Learned estimates of DFT results for real and hypothetical materials (not simulated directly)

compound	symmetry	functional	real part of the dielectric constant at a wavelength of 633 nm
tetragonal Ce₂InGe₂	P4/mbm	ML-r2SCAN	4.0
monoclinic La₄IrO₇	C2/m	ML-r2SCAN	5.0
orthorhombic Pt₂CuAl	Fmmm	ML-r2SCAN	-4.3
orthorhombic YTa₂N₄	Cmcm	ML-r2SCAN	8.0
hexagonal Zr₃NiAl₃As₂	P-62m	ML-r2SCAN	6.1
tetragonal Ca₂RhN₃Sb₄	P-4m2	ML-r2SCAN	4.2
Ti4Ni2RuGa	R-3m	ML-r2SCAN	8.1
monoclinic SrV₃Te	P2₁/m	ML-r2SCAN	6.7
monoclinic Y₂AuCu	P2₁/m	ML-r2SCAN	-8.7
tetragonal LaMn₄Zn₈	I4/mmm	ML-r2SCAN	-4.6
hexagonal Y₂PtAg₁₆	P-6m2	ML-r2SCAN	-13.2
rhombohedral SrMg₂Ag₂Sn₂	R-3m	ML-r2SCAN	13.6
Ga3Al4	Immm	ML-r2SCAN	-51.0
tetragonal Al₃Cr₄Ir₈	I4/m	ML-r2SCAN	5.8
TaPt6Ga	P4/mmm	ML-r2SCAN	16.6
monoclinic La₄SiNi₃GeC₂	Pm	ML-r2SCAN	2.5